Machine-learning estimates, not calculations

| formula | symmetry | case | method | result |
|---|---|---|---|---|
| 4H-SiC | P63mc | Cl on C's site next to interstitial Be | ML-estimated HSE06 | binding energy (positive if they attract) (Cl_C(+3) + Be_i(0) → Cl_C–Be_i(+3)) 0.66 eV |
| monoclinic HfO2 | P21/c | Nb_Hf-Li_i pair | surrogate HSE06 | binding energy with pair and constituents neutral 1.45 eV |
| crystalline InGaZnO4, with Ga and Zn ordered in rows | - | Be_In substitution paired with a missing Ga atom | ML-estimated HSE06 | binding energy (positive if they attract) (Be_In(0) + v_Ga(0) → Be_In–v_Ga(0)) 0.78 eV |
| alpha-GaN | - | yttrium substituting for gallium next to substitutional yttrium on the gallium sublattice | ML-estimated HSE06 | charge-conserving binding energy for Y_Ga(0) + Y_Ga(0) → Y_Ga–Y_Ga(0) -0.11 eV |
| HfZrO4 | Pc | substitutional Sr on the Hf site immediately neighbouring Zn on the Hf sublattice, an ordered alloy | ML-HSE06 | charge-conserving binding energy for Sr_Hf(0) + Zn_Hf(0) → Sr_Hf–Zn_Hf(0) 1.4 eV |
| Si-I | - | nearest-neighbor pair of sodium on the silicon site and molybdenum substituting for silicon | estimated HSE06 | neutral binding energy 1.81 eV |
| α-Al2O3 | R-3c | N at a site normally held by O directly beside a single Mn atom replacing Al | ML-predicted HSE06 | fixed-charge binding energy (q = -1) 0.8 eV |
| wurtzite AlN | P63mc | Fe on Al's site next to Re on Al's site | surrogate HSE06 | binding energy (positive if they attract) (Fermi level at the valence band's top) -0.46 eV |